Compound, Space group, Functional, Remark, Result
triclinic HfAu4Mn7 intermetallic, "P-1, triclinic", ML-r²SCAN, -, cohesive energy per atom 3.82 eV/atom
amorphous CaO-HfO2 (molar ratio 56:44), -, ML-r²SCAN with HSE06's shift, a learned potential made the glass; this method failed a lab check, refractive index (633 nm) 1.911